Surrogate-model predictions

Task: estimate the ML-predicted HSE06 result for B on W's site next to P on Se's site in 2H-WSe2 [P63/mmc].
Answer: charge-conserving binding energy for B_W(0) + P_Se(0) → B_W–P_Se(0) 0.63 eV

Q: What does ML-HSE06 give for substitutional lanthanum on the hafnium sublattice paired with a cobalt interstitial in HfO2 [Pca21]?
A: The binding energy associated with La_Hf(-1) + Co_i(+3) → La_Hf–Co_i(+2) is 0.85 eV.

Task: estimate the ML-estimated HSE06 result for Be replacing a Si atom paired with an In atom occupying a Si site in silicon.
Answer: charge-neutral pair binding energy 1.01 eV

Task: estimate the ML-HSE06 result for P on the O sublattice and B at a site normally held by Zr on neighbouring sites in monoclinic ZrO2 [P21/c].
Answer: pair binding energy at total charge +7 3.43 eV

Q: What does ML-estimated HSE06 give for a beryllium interstitial beside substitutional germanium on the silicon sublattice in 4H-SiC?
A: The binding energy (positive if they attract) (between neutral defects) is 0.03 eV.

Task: estimate the ML-predicted HSE06 result for In in place of one Hf atom next to Si on the Hf site in hafnon, HfSiO4.
Answer: neutral-state association energy 0.72 eV

Q: What does surrogate HSE06 give for the nearest-neighbour pair of Te on the O sublattice and the Mo-on-Zn substitution in wurtzite ZnO?
A: The binding energy of the complex formed via Mo_Zn(+1) + Te_O(0) → Mo_Zn–Te_O(+1) is 0.32 eV.

Task: estimate the ML-HSE06 result for Be substituting for Ga as a nearest neighbour of Na at an interstitial site in zinc-blende GaAs.
Answer: binding energy in the neutral charge state 1.69 eV

Task: estimate the ML-predicted HSE06 result for the first-neighbour pair formed by the Ga-on-O substitution and As on the O sublattice in cubic Sc2O3 [Ia-3].
Answer: neutral binding energy 2.56 eV

Q: What does ML-estimated HSE06 give for the nearest-neighbour pair of an extra Cl atom between lattice sites and a single Cd atom replacing Ga in α-GaN?
A: The fixed-charge binding energy (q = -1) is 0.42 eV.

Task: estimate the estimated HSE06 result for the P_Ge-N_i complex in zinc-blende SiGe [F-43m] (an ordered alloy).
Answer: binding energy with the Fermi level at mid-gap 0.89 eV

Q: What does estimated HSE06 give for Ca in place of one Zr atom next to Re in place of one Si atom in zircon (ZrSiO4)?
A: The binding energy at E_F = the valence band's top is 0 eV.